Estimates, from a fitted model

For each compound: ML-estimated atomic volume [Å³]; ML-estimated energy of formation [eV/atom]
NpNO 12.88 -2.44
Rb2ThAs2 35.7 -0.91
La3UNi2 25.5 -0.19
FeUNaO₅ 13.17 -2.62
Br₄NpO₂Rb₃ 31.1 -2.24
Rb2PoBr6 35.8 -1.23
PuV3 16.27 -0.03
MoUCs₂Br₂O₁₂ 18.73 -1.49
CoTh₂O₂ 16.72 -2.57
U3Tl2Cl4O20 17.13 -1.51
Ba₄Ti₀.₉₉Pu₀.₀₁P₄ 31.2 -1.26
Th₄O₉ 14.59 -4.22
Cs₈I₃UF₂O 41.4 -1.80
Cu₄Pu 15.24 -0.11
ZnUO₄ 12.89 -2.77
U3ZrN 19.58 -0.44
Pu31Th20 26.8 -0.14
Rb4U0.05Th0.95Mo4O16 18.65 -2.40
Th₂S₃O₁₁ 14.54 -2.52
Bi₃Np₂Ag₃As₆Se₂₀ 25.3 -0.39
UMoBrO5 17.96 -2.49
Y₂.₉Th₀.₁Fe₅O₁₂ 11.90 -2.60
V₂Fe₁₀Th 13.47 -0.07
Nb₂ThO₇ 12.92 -3.26
Th₃Co₂₉B₁₀Si₄ 10.79 -0.38
Na₀.₁₂Rb₁.₈₈U₃N₄O₂₀ 15.57 -1.70
Pu₄BaSb₁₂ 28.1 -0.69
W₂ULi₂O₁₀ 13.71 -2.55
C10H8N2OU2 11.31 -0.25
AlURbO₅ 16.41 -3.16
Ti₄UK₂O₁₂ 13.76 -3.16